Surrogate-model predictions for real and hypothetical materials (not first-principles results)

[ML-r²SCAN] amorphous Te62Sb21Ge17 (remark: a learned potential made the glass): static k value = 39.4
[ML-r²SCAN] amorphous S40Ge38As19Ga3 (remark: a learned potential made the glass): static k value = 15.9
[ML-r²SCAN] amorphous Al2O3-TiO2 (molar ratio 72.4:27.6) (remark: a learned potential made the glass): static k value = 10.8
[ML-r²SCAN] amorphous Te44La29Ga17Sb10 (remark: a learned potential made the glass): static k value = 24.1
[ML-r²SCAN] amorphous Al81V10W9 oxide (remark: a learned potential made the glass): static k value = 9.8
[ML-r²SCAN] amorphous Hf0.7Al0.3O1.37N0.32 (remark: a learned potential made the glass): static k value = 18.0
[ML-r²SCAN] amorphous HfO2-SrO (molar ratio 88:12) (remark: a learned potential made the glass): static k value = 18.0
[ML-r²SCAN] amorphous In30As8Te62 (remark: a learned potential made the glass): static k value = 23.5
[ML-r²SCAN] amorphous Sc2O3-SnO2-SiO2-GeO2 (molar ratio 25.8:27.7:26.4:20.1) (remark: a learned potential made the glass): static k value = 12.1
[ML-r²SCAN] amorphous SiO2-Bi2O3 (molar ratio 91.9:8.1) (remark: a learned potential made the glass): static k value = 5.33
[ML-r²SCAN] amorphous S51Sb23Ge16Ga10 (remark: a learned potential made the glass): static k value = 18.1
[ML-r²SCAN] amorphous Si46Ti39Y15 oxynitride with 49% N (remark: a learned potential made the glass): static k value = 17.1